Approximate values from a learned model for known or invented materials (not calculations)

[ML-DFT-r2SCAN] tetragonal NbPd12Mg3 in No. 123: daylight through a 10 nm film = 18.5 %
[ML-DFT-r2SCAN] tetragonal ThMg2Si2 in No. 139: daylight through a 10 nm film = 22.0 %
[ML-DFT-r2SCAN] orthorhombic AlOsGe in No. 62: daylight through a 10 nm film = 33.2 %
[ML-DFT-r2SCAN] Ca5Al5Tl6Cu9 in Cmmm: daylight through a 10 nm film = 26.1 %
[ML-DFT-r2SCAN] orthorhombic Sc4La2PSe in No. 69: daylight through a 10 nm film = 34.4 %
[ML-DFT-r2SCAN] orthorhombic SrMg3Pd in No. 65: daylight through a 10 nm film = 42.5 %
[ML-DFT-r2SCAN] rhombohedral InGaAg15Pt3 in No. 160: daylight through a 10 nm film = 38.9 %
[ML-DFT-r2SCAN] orthorhombic Sr3Zn9In2 in No. 71: daylight through a 10 nm film = 20.9 %
[ML-r2SCAN+rVV10] tetragonal Ba8Al3CrInFe3Au4 in No. 123: daylight through a 10 nm film = 38.1 %
[ML-DFT-r2SCAN] orthorhombic Sr3Pd2Zn3 in No. 63: daylight through a 10 nm film = 36.8 %
[ML-r2SCAN+rVV10] tetragonal DyInSb in No. 129: daylight through a 10 nm film = 31.4 %
[ML-DFT-r2SCAN] tetragonal Ta2TiCr in No. 123: daylight through a 10 nm film = 21.3 %
[ML-DFT-r2SCAN] Ni3InPtS2 in R-3m: daylight through a 10 nm film = 31.1 %
[ML-DFT-r2SCAN] Ba6Zn12CoGe4Sb9 in P-3m1: daylight through a 10 nm film = 24.7 %
[ML-DFT-r2SCAN] trigonal TaNbWC in No. 157: daylight through a 10 nm film = 19.8 %
[ML-DFT-r2SCAN] monoclinic YHfTa4Au4N5 in No. 11: daylight through a 10 nm film = 29.8 %
[ML-DFT-r2SCAN] orthorhombic Ag6Ir5Au in No. 65: daylight through a 10 nm film = 20.3 %
[ML-DFT-r2SCAN] HfGe2AuN in P4/mmm: daylight through a 10 nm film = 20.6 %
[ML-DFT-r2SCAN] monoclinic BeCu2NiSb2Pt2 in No. 8: daylight through a 10 nm film = 28.5 %
[ML-DFT-r2SCAN] monoclinic Sr4Mg12BiPt in No. 11: daylight through a 10 nm film = 32.4 %
[ML-DFT-r2SCAN] tetragonal NaCrN2 in No. 122: daylight through a 10 nm film = 56.2 %
[ML-DFT-r2SCAN] tetragonal RhZnGa4 in No. 140: daylight through a 10 nm film = 26.1 %
[ML-DFT-r2SCAN] trigonal BiInIrO6 in No. 163: daylight through a 10 nm film = 60.2 %
[ML-r2SCAN+rVV10] trigonal La2SbSe in No. 164: daylight through a 10 nm film = 48.8 %
[ML-DFT-r2SCAN] monoclinic Pd4Pt3Sn in No. 12: daylight through a 10 nm film = 22.7 %
[ML-DFT-r2SCAN] Fe6Ge2Mg in P-62m: daylight through a 10 nm film = 24.0 %
[ML-DFT-r2SCAN] tetragonal TiPd5Al4 in No. 123: daylight through a 10 nm film = 49.1 %
[ML-DFT-r2SCAN] tetragonal LaGe3As in No. 129: daylight through a 10 nm film = 22.7 %
[ML-DFT-r2SCAN] tetragonal Y3Rh4Al in No. 123: daylight through a 10 nm film = 38.7 %
[ML-DFT-r2SCAN] monoclinic Ti5NbN5 in No. 12: daylight through a 10 nm film = 27.3 %
[ML-DFT-r2SCAN] monoclinic Zr2V4Ga3C3 in No. 15: daylight through a 10 nm film = 22.5 %
[ML-DFT-r2SCAN] orthorhombic Y6Ni2Ru in No. 71: daylight through a 10 nm film = 22.3 %